A fitted model's guesses (not calculations).

ML-r2SCAN run on rhombohedral scandium(III) sulfate(21-31) surface (space group R-3), from the bulk band edges finished: ionization potential = 8.22 eV
ML-r²SCAN+rVV10 run on I-42d CuBS2(101) on C2/m MnPS3(001) (remark: this method failed a lab check) finished: work of separation = 0.40 J/m²
ML-r²SCAN+rVV10 run on single-layer α-In₂Se₃ (tetrahedral In down)/ZrSiS finished: unrelaxed work of separation = 0.29 J/m²
ML-r²SCAN+rVV10 run on hexagonal Mg₈Cu₈Sn₇Ge (space group P-6) finished: predicted band gap = 0.00 eV
ML-r²SCAN with hybrid band edges run on 4H-SiC/a-Sm₀.₆Ti₀.₄O₁.₇ interface (remark: a learned potential made the glass; this method failed a lab check; 4f levels left out) finished: electron barrier = -0.08 eV
ML-r²SCAN+rVV10 run on Ag₂BaS₂ (0001) (P-3m1) deposited on LaMg₃ (100) (Fm-3m) (remark: this method failed a lab check) finished: work of separation = 2.01 J/m²
ML-HSE06 + SOC run on ZnS0.5Te0.5/GaAs on ZnSe(001) (remark: this method failed a lab check) finished: hole barrier from the first layer into the second = -0.39 eV
ML-RPBE run on hexagonal YErCl₆O₂₄(11-20) surface (space group P6₃/m) finished: adsorption energy of O by RPBE = 3.15 eV
ML-r2SCAN run on orthorhombic CsLiSnF₆ (space group Pbcn) finished: bulk modulus = 27.6 GPa
ML-r²SCAN+rVV10 run on Sc(0001) on NiGe(111) (MnP structure) (remark: this method failed a lab check) finished: work of separation = 3.63 J/m²
ML-r²SCAN+rVV10 with HSE06 band edges run on Pnma Pt2Ge3(100) on R-3c LaAlO3(10-14) (remark: this method failed a lab check) finished: electron barrier = 1.63 eV
ML-DD-r²SCANH with spin-orbit coupling run on rhombohedral KNdTe₂ (space group R-3m) (remark: 4f levels left out) finished: predicted band gap = 2.09 eV
ML-r²SCAN on a learned potential's paths run on orthorhombic lutetium niobate (space group Pnnm), oxygen vacancy diffusion, ion charge: -2, path: the easiest finished: migration barrier = 0.70 eV
ML-PBEsol run on orthorhombic PdTeAs (space group Pnma) finished: bulk modulus = 85 GPa
ML-r2SCAN run on orthorhombic Sc₂Fe₄O₉ (space group Pbam) finished: electronic permittivity = 5.56
ML-r2SCAN run on tetragonal Ti₃Pt₂Ga(100) surface (space group P4/mmm) finished: surface energy = 2.05 J/m2